Estimates, from a fitted model

Input parameters for SrLa₂Ti₂.₉₅Zr₀.₀₅O₁₀: ML-estimated bandgap = 2.40 eV

Input parameters for RhCa₂Ba₃S₄Cl₅: ML-estimated bandgap = 2.50 eV